Compound; Symmetry; System; Theory; Unrelaxed formation energy E_f [eV]
cubic Ga4Sb3As; P-43m; neutral vacancy on the Sb sublattice (V_{Sb}), Sb-rich; ML-r2SCAN+rVV10; 3.68
BiAsO4; I41/a; neutral O vacancy, O-rich; ML-r2SCAN meta-GGA; 3.11
hexagonal Ba3CaTiWO9; P6_3mc; neutral vacancy on the W sublattice (V_{W}), W-rich; ML-r2SCAN meta-GGA; 19.6
orthorhombic Ca-In-Pt-Rh compound Ca2In2PtRh; Pnma; neutral vacancy on the Ca sublattice (V_{Ca}), Ca-rich; ML-r2SCAN meta-GGA; 2.95